# Values estimated by a neural network for materials that may not exist (not simulated directly)

trigonal WCrTaO6 [P-31c] by ML-r2SCAN+U => effective mass of electrons 1.55 m0
KTbZrIn6S13 [P21/c] by ML-r2SCAN+rVV10 => effective mass of electrons 0.82 m0
triclinic Sn8H11NO2Mo [P-1] by ML-r2SCAN+rVV10 => effective mass of electrons 0.86 m0
trigonal VYCsBr6 [P312] by ML-r2SCAN+U+rVV10 => effective mass of electrons 7.1 m0
triclinic Ni6P6Se7S14 [P-1] by ML-r2SCAN meta-GGA => effective mass of electrons 3.9 m0
rhombohedral In3PbNa3O8 [R-3m] by ML-r2SCAN meta-GGA => effective mass of electrons 0.35 m0
monoclinic ZrK2Te3 [P21/m] by ML-r2SCAN+rVV10 => effective mass of electrons 1.04 m0
triclinic C18H20Cl2O4S2 [P-1] by ML-r2SCAN+rVV10 => effective mass of electrons 5.6 m0
monoclinic VSc2O4 [C2/m] by ML-r2SCAN+U => effective mass of electrons 2.12 m0
ZnPuF6 [P2/m] by ML-r2SCAN+U => effective mass of electrons 20.6 m0
Li3Sr2C6O6N6F [P63/m] by ML-r2SCAN meta-GGA => effective mass of electrons 4.0 m0
tetragonal CaSr3SbPO [I4mm] by ML-r2SCAN+rVV10 => effective mass of electrons 0.29 m0
monoclinic AlInLi2Te2Se2 [C2] by ML-r2SCAN, without spin-orbit coupling, over all directions => effective mass of electrons 0.34 m0
hexagonal Ti2PbBaO6 [P63mc] by ML-r2SCAN meta-GGA => effective mass of electrons 1.76 m0
ScAlTeO6 [P312] by ML-r2SCAN meta-GGA => effective mass of electrons 0.99 m0
monoclinic CaSr2I6 [C2/m] by ML-r2SCAN+rVV10 => effective mass of electrons 0.70 m0